Surrogate-model predictions

With ML-predicted r2SCAN+rVV10, we obtain for a Tl(0001) coating on B-terminated AlB₂(0001) (aluminium diboride type) (remark: this method has passed no lab check, and failed one on pairs that react) a work of interfacial separation per unit area of 1.31 J/m2. Calculations on Pm-3m PrCd(110) on Fm-3m NaF(100) with ML-predicted r2SCAN+rVV10 (remark: this method failed a lab check: work of separation) yield an interface separation energy of 0.43 J/m2. Calculations on cubic SrMg(110) grown on L10 NbIr(100) with ML-predicted r2SCAN+rVV10 yield an interface separation energy of 2.93 J/m2. Calculations on c-BN(100) grown on cubic GaSb(110) with ML-predicted r2SCAN+rVV10 yield an interface separation energy of 0.89 J/m2.